Mg7Sc6Ta2Ti6 in Pm, Ti(i) migration, path: the easiest by ML-r2SCAN on a learned potential's paths → migration barrier 0.52 eV
film of TiAlN2 (001) [rock salt (100)] on ZrC (100) by ML-r2SCAN+rVV10 (remark: this method failed a lab check) → work of separation 2.48 J/m²
Bi2WO6 in Pca21, (010) surface by ML-r2SCAN+rVV10 → surface energy 0.82 J/m2
InxGa1−xAs (x = 0.6875)/AlxGa1−xP (x = 0.1875) interface on a (001) GaAs substrate by ML-HSE06 + spin-orbit coupling (remark: this method failed a lab check) → electron barrier from the first layer into the second 0.53 eV
amorphous Ge0.5Te0.32Se0.18 by ML-r2SCAN+rVV10 (remark: a learned potential made the glass) → Young's modulus 29.9 GPa
Ba2La2CrHf2O12 in P4/nmm by ML-r2SCAN+U → hole mass 2.56 m_e
ZrMo2 (111)/Sc2Si2O7 (010) Schottky contact by ML-r2SCAN+rVV10 with HSE06 band edges (remark: this method failed a lab check) → electron barrier 1.63 eV
anti-bixbyite beryllium phosphide, vacant Be site, in the growth environment that most promotes this defect by ML-r2SCAN with HSE06 band edges (remark: further charges may be stable) → formation energy with Fermi level in mid gap 0.96 eV
Si1−xGex (x = 0.59375)/Si1−xGex (x = 0.96875) interface on a (001) Si0.25Ge0.75 substrate by ML-HSE06 + spin-orbit coupling (remark: this method failed a lab check) → hole barrier from the first layer into the second -0.33 eV
ordered Sr0.8Ca0.2F2 in I4/m by ML-r2SCAN → electron effective mass 0.55 m_e
RbTlThCl6 in P-31c by ML-r2SCAN+rVV10 → hole mass 6.2 m_e
Ca2N2Ga in C2/c, Ga and N on each other's sites, charge: 0 by ML-r2SCAN → energy to exchange two nearby atoms 4.65 eV
Ca6CoH5Ru2N10 in P21 by ML-r2SCAN → hole mass 7.9 m_e
Fm-3m Au(111) on F-43m AgI(111)B by ML-r2SCAN+rVV10 (remark: this method failed a lab check) → work of separation 0.77 J/m²
Ti3Rh5 on Cd2SeTe(110) by ML-r2SCAN with HSE06 band edges (remark: this method failed a lab check) → electron barrier -0.20 eV
Mn3PdBr8 in C2/m by ML-HSE06 → estimated band gap 1.89 eV
HfSn7 in P-43m, (210) surface by ML-r2SCAN → surface energy 0.71 J/m2
film of LaFeO3 (001) on Ge (110) by ML-r2SCAN+rVV10 (remark: this method failed a lab check) → work of separation 1.48 J/m²
TlBiTe2 (thallium bismuth telluride) in R-3m, (0001) slab by ML-r2SCAN → ionization potential 4.28 eV
amorphous Al0.45Zr0.4Lu0.15O1.7 by ML-r2SCAN (remark: a learned potential made the glass) → static dielectric constant 15.4
Zn2Hf2NbN6 in C2/m by ML-r2SCAN → estimated band gap 0.00 eV
Rb2LiPS4 in Fddd by ML-r2SCAN → electron effective mass 1.01 m_e
LiNb3O8 in C2/c by ML-r2SCAN → bulk modulus 113 GPa
GaNiPtSn2 in P4/nmm, neutral vacant Ni site, Ni-rich conditions by ML-r2SCAN → formation energy 0.72 eV